Estimated by a model fitted to DFT

{"compound": "α-quartz silica", "system": "As at the O position complexed with Zr at the Si position", "method": "surrogate DFT-HSE06", "remark": "shallow levels aren't counted", "transition level above valence band (0/-1) [eV]": 4.01}